Output of a DFT surrogate for known or invented materials (not first-principles results)

compound; symmetry; method; formation enthalpy [eV per atom]
Sc4Cu3Ni3Ge18; No. 8; ML-DFT-r2SCAN; -0.24
AcS2; No. 227; ML-DFT-r2SCAN; -2.04
Mg3Ga33As30N5; No. 1; ML-DFT-r2SCAN; -0.44
Zr4Co3Zn; No. 25; ML-DFT-r2SCAN; -0.21
PbZn15V8N24; P1; ML-DFT-HSE06; -0.45
PdGeGa2; Cmcm; ML-DFT-r2SCAN; -0.20
CaYGaSn; No. 38; ML-DFT-r2SCAN; -0.73
ThAs2Se7; No. 2; ML-DFT-r2SCAN; -0.61